Surrogate-model predictions

silicon-I, pair made of a cobalt interstitial and a nitrogen interstitial (Co_i–N_i)
functional: estimated HSE06
E_bind (positive if bound) for neutral pair from neutral constituents: 1.79 eV

m-hafnium oxide, pair made of a tellurium-on-oxygen substitution and a potassium interstitial (Te_O–K_i)
functional: surrogate HSE06
E_bind (positive if bound) for Te_O^{0} + K_i^{+} → (Te_O–K_i)^{+}: 0.29 eV